Properties predicted by machine learning for materials that may not exist (not first-principles results):

We ran ML-r²SCAN on Lu3O4Br (Cmcm) and found that its refractive index is 1.94.
When trigonal PdPtSb$_{2}$ (P-3m1) is calculated with ML-r²SCAN, the lowest plasma frequency is 5.94 eV.
When cubic MgTiAuLi (F-43m) is calculated with ML-r²SCAN, the interband ε2 (0.5 eV) is 28.4.
When HfMo$_{2}$ (111) (Fd-3m)/BaO$_{2}$H$_{2}$ (10-1) (P2$_{1}$/c) is calculated with ML-r2SCAN+rVV10, the interface dipole is 2.63 eV.